ML-r2SCAN meta-GGA gives Sr$_2$SbRuBr$_2$O$_4$ in P$\bar{1}$, no. 2 a high-frequency dielectric constant ε$_∞$ (r2SCAN) of 4.91. ML-r2SCAN meta-GGA gives Mg$_2$Zn$_3$SeS$_4$ (112) in Imm2, no. 44 an ionisation energy of 6.36 eV. ML-HSE06 hybrid DFT gives CaZr2N4 in P21/m a predicted VBM–CBM gap of 1.49 eV. ML-r2SCAN+rVV10 predicts that HfN(100) [Fm$\bar{3}$m]/CdZnTe$_2$(100) [P$\bar{4}$m2] [zincblende (110)] (remark: this method failed a lab check) has a work of separation W$_{sep}$ of 1.07 J/m^2.